Estimated by a model fitted to DFT

polar orthorhombic HfO2 [Pca21], nearest-neighbour configuration of Ti occupying one Hf site and a single I atom replacing O | ML-estimated HSE06 (remark: shallow levels aren't counted) | energy of the 0/-1 transition above the valence band top 4.86 eV
wurtzite AlN, Fe on the Al sublattice with the Ni-on-Al substitution as its nearest neighbour | ML-HSE06 (remark: shallow levels aren't counted) | energy of the 0/-1 transition above the valence band top 1.55 eV